Estimated by a model fitted to DFT

We ran ML-predicted hybrid DFT (HSE06) on a vacancy–hydrogen defect pair (Vac_O–H_i) in alpha-quartz SiO2 (remark: shallow levels aren't counted) and found that its (0/1+) thermodynamic transition level above the valence band edge is 5.48 eV. When a germanium–germanium defect pair (Ge_Si–Ge_Zr) in zircon-type ZrSiO4 is calculated with ML-estimated hybrid DFT (HSE06) (remark: shallow levels aren't counted), the (2-/0) thermodynamic transition level above the valence band edge is 4.65 eV. When a carbon–yttrium defect pair (C_O–Y_Ti) in anatase TiO2 is calculated with ML-predicted hybrid DFT (HSE06) (remark: shallow levels aren't counted), the (0/1+) thermodynamic transition level above the valence band edge is 3.21 eV. When a barium–magnesium defect pair (Ba_In–Mg_In) in CuAu-I ordered GaInAs2 (ordered alloy phase) is calculated with ML-predicted hybrid DFT (HSE06) (remark: shallow levels aren't counted), the (2-/1-) thermodynamic transition level above the valence band edge is 0.42 eV.